Estimated by a model fitted to DFT

* tetragonal PbClF (001)/PbFCl-type LaSF (101): ML-r²SCAN+rVV10 work of separation 0.72 J/m²
* P6/mmm NbAu2(11-20) on Fm-3m La(100): ML-r²SCAN+rVV10 work of separation 3.05 J/m²
* cubic TmAu (100)/cubic Ba<sub>3</sub>SnO (100): ML-r²SCAN+rVV10 work of separation 1.73 J/m²
* face-centered cubic Al (100)/α-NaFeO2-type KBiS<sub>2</sub> (11-20): ML-r²SCAN+rVV10 (remark: this method failed a lab check: work of separation) work of separation 0.7 J/m²
* C2/m Ni3Sn4(20-1) on I4/mcm Ir3Si(110): ML-r²SCAN+rVV10 work of separation 3.85 J/m²
* cubic NiMnSb (111)/orthorhombic Cu<sub>3</sub>AsS<sub>4</sub> (010): ML-r²SCAN+rVV10 (remark: this method failed a lab check: work of separation) work of separation 2.56 J/m²
* cubic RuAl (110)/tetragonal CuInSe<sub>2</sub> (110): ML-r²SCAN+rVV10 (remark: this method failed a lab check: work of separation) work of separation 1.9 J/m²
* hexagonal SrPd<sub>5</sub> (0001)/B2 NdCd (110): ML-r²SCAN+rVV10 work of separation 3.6 J/m²
* hexagonal Ru (0001)/orthorhombic CoB (110): ML-r²SCAN+rVV10 work of separation 4.72 J/m²
* cubic ScAl<sub>3</sub> (110)/tetragonal Nb<sub>5</sub>Te<sub>4</sub> (100): ML-r²SCAN+rVV10 work of separation 1.05 J/m²
* hexagonal ScTe (10-10)/cotunnite-type BaH<sub>2</sub> (001): ML-r²SCAN+rVV10 (remark: this method failed a lab check: work of separation) work of separation 0.6 J/m²
* cubic ScPdSb (100)/cubic PbTe (100): ML-r²SCAN+rVV10 work of separation 1.38 J/m²
* Ag(001) on WSi2(101) (molybdenum disilicide structure): ML-r²SCAN+rVV10 (remark: this method has passed no lab check, and failed one on pairs that react) work of separation 2.32 J/m²
* Pm-3m LiTl(110) on Pnma P2O5(100): ML-r²SCAN+rVV10 (remark: this method failed a lab check: work of separation) work of separation 0.93 J/m²
* Fe2P-type Pd<sub>2</sub>Si (0001)/rhombohedral Al<sub>4</sub>C<sub>3</sub> (0001): ML-r²SCAN+rVV10 (remark: this method failed a lab check: work of separation) work of separation 2.01 J/m²
* bct In (110)/tetragonal CuInSe<sub>2</sub> (110): ML-r²SCAN+rVV10 (remark: this method failed a lab check: work of separation) work of separation 0.6 J/m²
* cubic LuMg (100)/orthorhombic Ta<sub>3</sub>S<sub>2</sub> (010): ML-r²SCAN+rVV10 work of separation 2.21 J/m²
* body-centered cubic Ra (100)/face-centered cubic Al (111): ML-r²SCAN+rVV10 work of separation 1.04 J/m²
* R-3m CuInO2(11-20) on P63/mmc WS2(0001): ML-r²SCAN+rVV10 work of separation 0.51 J/m²
* Cu (001)/brookite-type TiO<sub>2</sub> (110) interface: ML-r²SCAN+rVV10 (remark: this method failed a lab check: a work of adhesion's change between two substrates) work of separation 0.92 J/m²
* Pd(111) on Sr-ended SrHfO3(101) (orthorhombic perovskite structure): ML-r²SCAN+rVV10 (remark: this method failed a lab check: a work of adhesion's change between two substrates) work of separation 1.16 J/m²
* orthorhombic Mo<sub>2</sub>C (101)/tetragonal BAsO<sub>4</sub> (100): ML-r²SCAN+rVV10 (remark: this method failed a lab check: work of separation) work of separation 2.25 J/m²
* L12 VRh<sub>3</sub> (111)/β-DyH<sub>2</sub> (111): ML-r²SCAN+rVV10 work of separation 2.9 J/m²
* Sc(0001) on TiAl-ended Ti3AlN(001) (antiperovskite structure): ML-r²SCAN+rVV10 (remark: this method has passed no lab check, and failed one on pairs that react) work of separation 3.03 J/m²
* orthorhombic VB (010)/hexagonal NbB<sub>2</sub> (0001): ML-r²SCAN+rVV10 work of separation 5.81 J/m²
* hexagonal CaAgAs (10-10)/trigonal SrMg<sub>2</sub>Sb<sub>2</sub> (10-11): ML-r²SCAN+rVV10 work of separation 1 J/m²
* I-42d CuGaS2(101) on I41/a CaZnF4(101): ML-r²SCAN+rVV10 work of separation 1.05 J/m²
* Pm-3m ScAl3(100) on I-42d ZnSnAs2(110): ML-r²SCAN+rVV10 (remark: this method failed a lab check: work of separation) work of separation 1.37 J/m²
* P4/nmm HfSiS(001) on P6422 TaSi2(10-10): ML-r²SCAN+rVV10 work of separation 1.42 J/m²
* Ni (001)/NiGe (111) interface: ML-r²SCAN+rVV10 (remark: this method has passed no lab check, and failed one on pairs that react) work of separation 3.68 J/m²
* P6422 TaSi2(0001) on Fd-3m ZrMo2(111): ML-r²SCAN+rVV10 work of separation 5.05 J/m²
* SnSe (100) (Pnma)/tetragonal MnO<sub>2</sub> (100): ML-r²SCAN+rVV10 work of separation 0.72 J/m²